Formula & Functional & Remark & Separation work [J/m²] \\
\hline
Rh(001) on SnO2(101) (rutile structure) & ML-r²SCAN+rVV10 & this method failed a lab check & 2.41 \\
V-terminated aluminium diboride-structured VB$_2$(0001) with a Li(110) overlayer & ML-r²SCAN+rVV10 & this method failed a lab check & 2.26 \\
Ti-terminated aluminium diboride-structured TiB$_2$(0001) with a Pd(001) overlayer & ML-r²SCAN+rVV10 & this method failed a lab check & 5.81 \\
wurtzite-structured BeO(10−10) with a Bi(0001) overlayer & ML-r²SCAN+rVV10 & this method failed a lab check & 0.26 \\
Pb(001) on Ta2O5(111) (B-type pentoxide structure) & ML-r²SCAN+rVV10 & this method failed a lab check & 0.36 \\
C-terminated ζ-Fe2N-structured W$_2$C(110) with a Ti(0001) overlayer & ML-r²SCAN+rVV10 & this method failed a lab check & 5.10 \\
rock salt-structured TiN(001) with a Bi(0001) overlayer & ML-r²SCAN+rVV10 & this method failed a lab check & 0.70 \\
δ-MoN-structured MoN(10−10) with a Cr(110) overlayer & ML-r²SCAN+rVV10 & this method failed a lab check & 3.72 \\
YB-terminated aluminium diboride-structured YB$_2$(11−21) with a Cu(111) overlayer & ML-r²SCAN+rVV10 & this method failed a lab check & 2.90 \\
Al(001) on ZnWO4(010) (wolframite structure) & ML-r²SCAN+rVV10 & this method failed a lab check & 0.95 \\
Co-terminated FeSi-structured CoSi(111) with a Rh(111) overlayer & ML-r²SCAN+rVV10 & this method failed a lab check & 4.32 \\
N-terminated ε-Fe2N-structured Ta$_2$N(−12−11) with a CuZn(110) overlayer & ML-r²SCAN+rVV10 & this method failed a lab check & 2.65 \\